Approximate values: calculated results with some random noise added.

Density functional theory with approximate HSE06+SOC puts the electron barrier from the first layer into the second for GaAs0.625Sb0.375/GaP0.25Sb0.75 on InP(001) at about 0.4 eV.
Density functional theory with approximate HSE06+SOC puts the electron barrier from the first layer into the second for the interface of GaP with AlP0.875Sb0.125, pseudomorphic on GaP(110) at about -0.58 eV.
Density functional theory with approximate HSE06+SOC puts the electron barrier from the first layer into the second for the interface of In0.125Al0.875As with In0.0625Ga0.9375As, pseudomorphic on In0.125Al0.875As(110) at about -0.62 eV.
Using approximate HSE06+SOC, we find that the electron barrier from the first layer into the second for In0.4375Ga0.5625P/In0.5625Al0.4375P on GaAs(001) is 0.12 eV.
Property: electron barrier from the first layer into the second; system: the interface of SrSn0.25Ti0.75O3 with AgNb0.25Sb0.75O3, pseudomorphic on AgTaO3(001) (remark: this method failed a lab check: barrier for electrons); approximate dielectric-dependent hybrid+SOC value: -0.93 eV.
Checked the approximate HSE06+SOC electron barrier from the first layer into the second for the interface of In0.375Al0.3125Ga0.3125As with Al0.9375Ga0.0625As, pseudomorphic on GaP0.5625Sb0.4375(001) and got 0.19 eV.
System: InAs0.0625Sb0.9375/In0.8125Ga0.1875Sb on InAs0.0625Sb0.9375(001) (remark: a layer has next to no gap); functional: approximate HSE06+SOC; electron barrier from the first layer into the second: 0.08 eV.
The approximate HSE06+SOC number for the electron barrier from the first layer into the second of the interface of AlP with Al0.6875Ga0.3125P, pseudomorphic on AlP(001) is about 0.03 eV.
We consider the interface of AlAs0.375Sb0.625 with In0.5625Al0.4375As, pseudomorphic on AlAs0.375Sb0.625(001), for which the approximate HSE06+SOC electron barrier from the first layer into the second is -0.5 eV.
The approximate dielectric-dependent hybrid+SOC number for the electron barrier from the first layer into the second of the interface of SrTiO3 with AgTaO3, pseudomorphic on AgTaO3(001) (remark: this method failed a lab check: barrier for electrons) is 0.22 eV.
Turning to In0.0625Al0.9375As/Al0.6875Ga0.3125As0.9375P0.0625 on GaAs(001), the approximate HSE06+SOC electron barrier from the first layer into the second amounts to about 0.25 eV.
